Approximate values from a learned model

amorphous Sc39Y38Hf23 oxide by ML-r²SCAN (remark: a learned potential made the glass) → static k value 19.9
Si–Sb–Te–S glass (12 at.% Si, 45 at.% Sb, 29 at.% Te and 14 at.% S) by ML-r²SCAN (remark: a learned potential made the glass) → static k value 26.6
AlHfLaOx glass (Al:Hf:La = 56:37:7) by ML-r²SCAN (remark: a learned potential made the glass) → static k value 13.8
InBaOx glass (In:Ba = 95:5) by ML-r²SCAN (remark: a learned potential made the glass) → static k value 15.7
SnGaZnOx glass (Sn:Ga:Zn = 55:23:22) by ML-r²SCAN (remark: a learned potential made the glass) → static k value 14.0
NbTeOx glass (Nb:Te = 66:34) by ML-r²SCAN (remark: a learned potential made the glass) → static k value 25.7
Ge–Si–Te glass (30 at.% Ge, 14 at.% Si and 56 at.% Te) by ML-r²SCAN (remark: a learned potential made the glass) → static k value 20.2
Al–Ta–Te–Se glass (25 at.% Al, 8 at.% Ta, 24 at.% Te and 43 at.% Se) by ML-r²SCAN (remark: a learned potential made the glass) → static k value 12.8
Si-Ca-Te-O-N glass (cation ratio Si:Ca:Te = 43:44:13, N/(N+O) = 0.47) by ML-r²SCAN (remark: a learned potential made the glass) → static k value 12.4
amorphous W61B26Al7Li6 oxide by ML-r²SCAN (remark: a learned potential made the glass) → static k value 8.1
BSiBaOx glass (B:Si:Ba = 63:22:15) by ML-r²SCAN (remark: a learned potential made the glass) → static k value 5.81
amorphous Ti60Ba25Cu15 oxide by ML-r²SCAN (remark: a learned potential made the glass) → static k value 20.1
SiNaSnOx glass (Si:Na:Sn = 70:23:7) by ML-r²SCAN (remark: a learned potential made the glass) → static k value 5.43
amorphous Hf50La44Y6 oxide by ML-r²SCAN (remark: a learned potential made the glass) → static k value 21.9
SnGaTeZnOx glass (Sn:Ga:Te:Zn = 37:33:15:15) by ML-r²SCAN (remark: a learned potential made the glass) → static k value 13.8
AlBSiOx glass (Al:B:Si = 49:36:15) by ML-r²SCAN (remark: a learned potential made the glass) → static k value 5.67
In–Ge–Sb–Se glass (18 at.% In, 10 at.% Ge, 14 at.% Sb and 58 at.% Se) by ML-r²SCAN (remark: a learned potential made the glass) → static k value 21.6
AlLaBPOx glass (Al:La:B:P = 42:24:20:14) by ML-r²SCAN (remark: a learned potential made the glass) → static k value 10.3
Ge–As–Se glass (35 at.% Ge, 48 at.% As and 17 at.% Se) by ML-r²SCAN (remark: a learned potential made the glass) → static k value 19.1
amorphous Ti41Ir39Hf20 oxide by ML-r²SCAN (remark: a learned potential made the glass) → static k value 20.8
GeLaPOx glass (Ge:La:P = 62:23:15) by ML-r²SCAN (remark: a learned potential made the glass) → static k value 10.0
TiBiWOx glass (Ti:Bi:W = 65:27:8) by ML-r²SCAN (remark: a learned potential made the glass) → static k value 30.5
La–Ge–Se glass (22 at.% La, 34 at.% Ge and 44 at.% Se) by ML-r²SCAN (remark: a learned potential made the glass) → static k value 24.0
InPbGaSiOx glass (In:Pb:Ga:Si = 50:36:9:5) by ML-r²SCAN (remark: a learned potential made the glass) → static k value 17.2
amorphous Hf85W8Ti7 oxide by ML-r²SCAN (remark: a learned potential made the glass) → static k value 18.6
amorphous Si85La11Co4 oxide by ML-r²SCAN (remark: a learned potential made the glass) → static k value 5.59
amorphous Al57Hf28Zr15 oxynitride with 35% N by ML-r²SCAN (remark: a learned potential made the glass) → static k value 15.7
InWGaOx glass (In:W:Ga = 70:17:13) by ML-r²SCAN (remark: a learned potential made the glass) → static k value 16.2
GaLaTiOx glass (Ga:La:Ti = 47:29:24) by ML-r²SCAN (remark: a learned potential made the glass) → static k value 18.2
amorphous Zn55In27Ga18 oxide by ML-r²SCAN (remark: a learned potential made the glass) → static k value 13.5
amorphous La57Zr43 oxynitride with 33% N by ML-r²SCAN (remark: a learned potential made the glass) → static k value 27.0
amorphous Si78W22 oxynitride with 15% N by ML-r²SCAN (remark: a learned potential made the glass) → static k value 5.73